Predictions of a model fitted to DFT for known or invented materials:

Zn3Na4K2O6(100) slab in Pnma, orthorhombic by ML-r2SCAN meta-GGA -> surface energy 0.7 J m⁻²
ZnCu6Pd in P-6m2, hexagonal by ML-r2SCAN meta-GGA -> predicted energy gap 0.0 eV
Fe3PdP2(001) slab in C2/m, monoclinic by ML-r2SCAN meta-GGA -> ΔE_ads(HCOO) at the r²SCAN level -1.7 eV
FeTi(BO3)2 in R32 by ML-HSE06 hybrid DFT -> ε∞ 4.1
Li3PO4·6H2O in R3, rhombohedral by ML-r2SCAN meta-GGA -> modulus of rigidity (G) 16 GPa
AgAlSnTe4 in I-4, neutral Sn vacancy, Sn-rich by ML-r²SCAN+rVV10 -> energy of formation 2.3 eV
Na-S-Se-Ge glass (28 at.% S, 24 at.% Se and 11 at.% Ge, balance Na) by ML-r²SCAN+rVV10 (remark: a learned potential made the glass) -> mass density 3.6 g/cm^3
H4IrO4 in I4/m, tetragonal by ML-r2SCAN meta-GGA (remark: without LO-TO splitting) -> highest phonon wavenumber at q = 0 (without LO–TO splitting) 3592 cm⁻¹